Estimates for ideal, clean interfaces

We ran ML-estimated r2SCAN+rVV10 on Tl(0001) on NiGe(210) (MnP structure) (remark: this method has passed no lab check, and failed one on pairs that react) and found that its work of separation is 1.35 J/m². We ran ML-estimated r2SCAN+rVV10 on K2S3 (100) on KAgO (110) and found that its work of separation is 0.26 J/m². We ran ML-estimated r2SCAN+rVV10 on Fm-3m HgPo(100) on Im-3m Nb(100) and found that its work of separation is 2.78 J/m². When LiZn (111) on NiSi2 (111) is calculated with ML-estimated r2SCAN+rVV10, the work of separation is 1.7 J/m².